Machine-learning estimates for possibly hypothetical materials (not first-principles results):

Crystal & Symmetry & Theory & Optical absorption edge at 10 μm⁻¹ (direct transitions only) [eV] \\
\hline
Nd3N2SeBr & Pnma & ML-r²SCAN+rVV10 shifted to the HSE06 gap & 3.2 \\
C6H7IClN & P3m1 & ML-r²SCAN+rVV10 shifted to the HSE06 gap & 4.1 \\
Na2PaTe3 (sodium protactinium telluride) & C2/m & ML-r²SCAN+rVV10 shifted to the HSE06 gap & 3.6 \\
C12H12O2N4 & P21/c & ML-r²SCAN+rVV10 shifted to the HSE06 gap & 4.1 \\
CsRbCoF4 (cesium rubidium cobalt fluoride) & P-3 & ML-r²SCAN+U shifted to the HSE06 gap & 7.4 \\
Er5Mo2O12 (erbium molybdenum oxide) & C2 & ML-r²SCAN+U shifted to the HSE06 gap & 2.7 \\
CuUF4 (copper uranium fluoride) & P4/mmm & ML-r²SCAN+U shifted to the HSE06 gap & 3.5 \\
CaFrAlF6 & P312 & ML-r²SCAN shifted to the HSE06 gap & 9.8 \\
VCr4Se3F26 & Pnma & ML-r²SCAN+U shifted to the HSE06 gap & 5.4 \\
Mg2In3CrTe8 & R-3m & ML-r²SCAN shifted to the HSE06 gap & 1.9 \\
GeSbF4 & Pmn21 & ML-r²SCAN+U shifted to the HSE06 gap & 3.8 \\
Fe3(PBr4)2(BrH)2 & P21/c & ML-r²SCAN+U shifted to the HSE06 gap & 3.8 \\